Estimates, from a fitted model

The accepted ML-estimated enthalpy of formation of Tl2Se3 (dithallium triselenide) is -0.19 eV/atom.

The accepted ML-estimated enthalpy of formation of Ge3Cu2 is -0.08 eV/atom.